Approximate values: calculated results with some random noise added.

Checked the approximate r2SCAN (VASP, relaxed) electron SBH shift for sample 3 of Si0.5Ge0.5 contacted by amorphous Ti0.62(Si,Ge)0.38 with the Si atom at site 1 of plane 5 (adjacent to 1 Ge and 3 Si) replaced by P and got -0.76 eV.
Property: migration barrier in the (1 0 0) plane; system: vacancy-mediated Si diffusion on the Ga sublattice in Ga2O3 (C2/m, β-phase, q=-2) (remark: r2SCAN's barrier changed by +0.40 eV from the smaller supercell to the larger, so it may not be converged in the cell's size); approximate DFT (r2SCAN) value: about 3.17 eV.
Applied to Cr migration by the vacancy mechanism in Al (Fm-3m, fcc, on Al's site, paired with a vacancy of Al) (remark: The lowest form has the vacancy as far from the guest as the definition allows, so they may repel, and be kept together only by the definition), approximate DFT (r2SCAN) gives the impurity-vacancy binding energy (positive for attraction) as about 0.02 eV.
Here the migration barrier in the (1 0 -1) plane for vacancy-mediated Sc diffusion on the Ti sublattice in TiO2 (I41/amd, anatase, q=-5) (remark: The guest and the vacancy have formal charges of one sign, so they may repel, and be kept together only by the definition) is given by approximate hybrid DFT (HSE06) as about 1.88 eV.
For the V_Al-Y_Al complex in alpha-Al2O3 (R-3c) (remark: Y_Al–v_Al can rearrange into a lower defect), approximate hybrid DFT (HSE06) gives the metastable (2-/3-) defect level below the bottom of the conduction band as 6.04 eV.
Turning to the Zn_Al-Mg_Al complex in alpha-Al2O3 (R-3c), the approximate PBE0 (+/0) defect level above the top of the valence band amounts to 0.6 eV.
Here the conduction band lineup (Si3Ge measured from CaNb2O6) for a film of Si3Ge(112) [diamond structure (110)] on calcium metaniobate (010) is given by approximate r2SCAN+rVV10 with HSE06 band edges as 0.40 eV.
Approximate hybrid DFT (HSE06) predicts the pairing energy (positive = bound) for (Cl_O-Si_Al)^- from Cl_O^+ + Si_Al^2- for the Si_Al-Cl_O complex in corundum (Al2O3) (remark: some electrons of Si_Al(-2) may be the host's own) to be about 1.86 eV.
We report the approximate r2SCAN with HSE06 band edges hole barrier height for niobium diboride deposited on O-terminated diamond(110) (remark: this method failed its lab check) as 1.7 eV.
[approximate HSE06+SOC] The valence band lineup (Al0.8125Ga0.1875As measured from GaP0.6875Sb0.3125) for a Ga0.1875Al0.8125As/GaSb0.3125P0.6875 heterostructure, coherently strained to (001)-oriented GaAs is -0.7 eV.
System: Na_i migration in La2O3 (P-3m1, hexagonal, q=+1); functional: approximate DFT (r2SCAN); migration barrier in the (0 0 1) plane: about 1.23 eV.
Our approximate DFT (r2SCAN) estimate of the migration barrier in the (0 0 1) plane for Sn_i migration in SiC (P63mc, 4H, q=0) (remark: r2SCAN's barrier changed by +0.55 eV from the smaller supercell to the larger, so it may not be converged in the cell's size) is about 3.0 eV.
For the monovacancy formation energy for vacancy-mediated Re diffusion on the Ir sublattice in Ir (Fm-3m, fcc), the approximate DFT (r2SCAN) value is 1.71 eV.
Density functional theory with approximate r2SCAN with HSE06 band edges puts the hole barrier height for crystalline TaTiN2 in contact with amorphous hafnium oxide, with 7 interfacial O atoms per nm² (remark: a learned potential made the glass; doubtful) at about 3.2 eV.
The energy barrier for three-dimensional migration that approximate hybrid DFT (HSE06) assigns to Co_i migration in InP (F-43m, zinc-blende, q=+1, unpaired electrons: 2) (remark: The search reached its limit of time before it had tried every likely hop, so a lower path is likelier than usual) is about 0.73 eV.
